These calculated values have been blurred a little, so none is exact.

According to approximate r2SCAN (VASP, relaxed, k points: 3), the bulk-to-site segregation energy for Al in a void of the film (site 1, with 2 Ti and 6 Si as neighbours) at a contact of amorphous Ti0.50Si0.50 on Si, wide sample 3 equals about -0.71 eV.
Density functional theory with approximate r2SCAN puts the interfacial segregation energy relative to bulk In0.5Ga0.5P for Te in place of As or P at the interface of In0.5Ga0.5P on GaAs(001) (1.56×10¹⁴ per cm²) at 0.0 eV.
For the La(Zr)–W(Hf) complex in monoclinic hafnium zirconate (Pc, an ordered alloy), the binding energy of the complex for neutral defects (positive means attraction) expected from approximate HSE06 is about 3.4 eV.
Note that the approximate r2SCAN binding energy of the complex for Sc(Hf)⁰ + Sr(Hf)²⁺ -> (Sc(Hf)-Sr(Hf))²⁺ (positive means attraction) for Sc on Hf's site next to Sr on Hf's site in HfZrO4 (Pc, an ordered alloy) (remark: the host may rearrange around Sc_Hf–Sr_Hf(+2); the host may rearrange around Sr_Hf(+2)) is 0.41 eV.
Approximate HSE06 puts the migration barrier for 3D diffusion for Ge interstitial migration in zinc blende boron monoarsenide (neutral) at about 1.8 eV.
Method: approximate r2SCAN; property: E_m (3D, upper bound); structure: B interstitial migration in rhombohedral yttrium oxide fluoride (+3 charge state) (remark: In r2SCAN a form with the displaced host atom further from the guest, or the host further rearranged, lies up to 0.2 eV below the lowest compact form; In r2SCAN the search met a form with two or more host atoms on other elements' sites, 1.2 eV under the path's top); value: 3.4 eV.
Approximate HSE06 | substitutional Tl on Ge or Si sites at the Ge/Si0.25Ge0.75(001) interface (1.59×10¹⁴ per cm²) (remark: the alloy is an ordered stand-in) | partitioning energy (bulk Ge minus bulk Si0.25Ge0.75) | -0.14 eV
The approximate HSE06 number for the transition level ε(1+/0) measured from the VBM of the Ca(Ga)–V(N) complex in wurtzite gallium mononitride (P63mc) is 0.80 eV.
In the approximate r2SCAN+rVV10 with HSE06 band edges description of InGaP2(100) [zincblende (110)] on a Pb3O4(100) substrate, the valence band discontinuity ΔE_v (positive if higher in InGaP2) is about 0.9 eV.
What does approximate r2SCAN+rVV10 with HSE06 band edges give for the conduction band discontinuity ΔE_c (positive if higher in ZrS2) of P-3m1 ZrS2(0001) on P3121 Se(10-10)? about -1.18 eV.
Modelling a LaOBr/PtSe2 heterobilayer (remark: this method failed a lab check: barrier for holes) with approximate r2SCAN+rVV10 with HSE06 band edges, one finds that the valence band discontinuity ΔE_v (positive if higher in PtSe2) is about 2.2 eV.
Going by approximate HSE06, the transition level ε(1+/0) measured from the VBM for Ca on Y's site next to Hf on Y's site in cubic Y2O3 (Ia-3) should be 0.0 eV.
Q: What is the approximate r2SCAN solute energy relative to the main interface site (Ge site, second atomic layer on the Ge side) for GaAs on Ge(110) with S incorporated on Ge sites at the interface (1.46×10¹⁴ per cm²) (remark: another sort of site lies lower)? A: about 0.38 eV.
